Surrogate-model predictions

Task: estimate the ML-r2SCAN+rVV10 result for trigonal GaPO4(10-10) covered by cubic ScPt(110) (remark: this method failed a lab check: work of separation).
Answer: work of separation per unit area 1.46 J/m²

Task: estimate the ML-r2SCAN+rVV10 result for orthorhombic Rh2O3(100) covered by cubic LiBr(110).
Answer: work of separation per unit area 1.07 J/m²

Task: estimate the ML-r2SCAN+rVV10 result for P63/mmc Re(0001) on F-43m InP(100) (remark: this method failed a lab check: work of separation).
Answer: work of separation per unit area 3.18 J/m²

Task: estimate the ML-r2SCAN+rVV10 result for the TiAl(101)–PdCoO2(01−11) interface (remark: this method has passed no lab check, and failed one on pairs that react).
Answer: interface separation energy 4.59 J/m²

Task: estimate the ML-r2SCAN+rVV10 result for P63/mmc NbSe2(0001) on Pnnm Ti2Se(110).
Answer: work of separation per unit area 2.54 J/m²

Task: estimate the ML-r2SCAN+rVV10 result for Im-3m Nb(110) on R-3m PtCoO2(0001).
Answer: work of separation per unit area 6.83 J/m²

Q: What does ML-r2SCAN+rVV10 give for cubic TiW(100) [bcc (100)] covered by hexagonal LaGa2(10-12)?
A: The work of separation per unit area is 3.26 J/m².

Q: What does ML-r2SCAN+rVV10 give for rhombohedral PdCoO2(0001) covered by B1 ThSe(100)?
A: The work of separation per unit area is 4.87 J/m².

Task: estimate the ML-r2SCAN+rVV10 result for rhombohedral CaCO3(0001) covered by rhombohedral Sb(0001) (remark: this method failed a lab check: work of separation).
Answer: work of separation per unit area 0.23 J/m²

Task: estimate the ML-r2SCAN+rVV10 result for tetragonal MnPd(110) covered by cubic FeRh(100).
Answer: work of separation per unit area 3.43 J/m²

Q: What does ML-r2SCAN+rVV10 give for bct In(110) covered by inverse perovskite Ti3AlN(100)?
A: The work of separation per unit area is 1.91 J/m².

Q: What does ML-r2SCAN+rVV10 give for trigonal SiTe2(0001) covered by pyrochlore Bi2Ru2O7(111)?
A: The work of separation per unit area is 0.88 J/m².

Q: What does ML-r2SCAN+rVV10 give for P63/mmc MoTe2(0001) on Cmce LaOS(201)?
A: The work of separation per unit area is 0.34 J/m².

Q: What does ML-r2SCAN+rVV10 give for P63mc AlN(10-10) on Pna21 ZnSiN2(100)?
A: The work of separation per unit area is 4.61 J/m².

Task: estimate the ML-r2SCAN+rVV10 result for Ru(0001) on NiSi(210) (MnP structure) (remark: this method has passed no lab check, and failed one on pairs that react).
Answer: interface separation energy 4.27 J/m²

Task: estimate the ML-r2SCAN+rVV10 result for Pm-3m LaPb3(110) on I4/mmm In(001).
Answer: work of separation per unit area 1.29 J/m²